Machine-learning estimates, not calculations

{"formula": "rutile SnO2", "case": "Y at a Sn site beside substitutional Si on the Sn sublattice", "xc": "surrogate HSE06", "binding energy of the neutral pair [eV]": 0.86}
{"formula": "β-Si3N4", "sg": "P63/m", "case": "empty N lattice site and substitutional Hf on the Si site side by side", "xc": "ML-HSE06", "binding energy (positive if they attract) (between neutral defects) [eV]": 1.78}
{"formula": "zinc-blende AlAs", "sg": "F-43m", "case": "Li_Al substitution paired with a chlorine interstitial", "xc": "surrogate HSE06", "remark": "shallow levels aren't counted", "-1/-3 thermodynamic level below the CBM [eV]": 0.03}
{"formula": "zinc-blende GaAs", "case": "complex of arsenic on the gallium site and a Ti_Ga substitution", "xc": "ML-HSE06", "remark": "shallow levels aren't counted", "CBM-referenced depth of ε(+3/+2) [eV]": 1.29}